Estimates, from a fitted model

# ML-estimated formation enthalpy [eV per atom]; ML-estimated melting point [K]; ML-estimated modulus of compression [GPa]; ML-estimated thermal conductivity [W/(m K)]
Rb2PdBr4: -1.41 740 12 0.95
OsIn: 0.17 1800 180 21.1
Ca2CdN2: -0.68 1600 80 5.1
Pt2FeGe: -0.35 1300 200 8.9
ErBe: -0.13 1500 69 21.2
NaSb2: -0.26 730 23 1.50
Ho2Ir: -0.74 1600 80 7.8
K4RePO4 [#88]: -1.93 1100 34 1.29
AuAl3: -0.31 1100 110 49.2
Ce2Si17: -0.22 1400 100 17.1
NbAl1.1Cu0.9: -0.38 1600 160 16.2
GaOs: -0.13 2000 250 40.4
La4Te5: -1.79 2000 61 1.47
Be24Al2CuNb2Ni: -0.19 1800 140 31.7
Cs2AgLaF6: -3.15 1000 41 0.59
AsO [#14]: -1.04 660 16 3.45
TlIO2F2: -1.11 540 23 0.497
SrH4Br2O2: -1.55 640 26 1.21
HfS4Mg6: -1.24 1600 69 15.5
TlSr2(OH)7: -1.56 840 48 1.43
PrTe2RhS4: -0.91 1100 49 4.47
ZrN0.8554Ge0.0546 [#225]: -1.82 2800 220 19.8
Sb2Te3O14 [#33]: -1.20 1300 100 11.6
ScAg3As2: -0.41 1300 90 0.90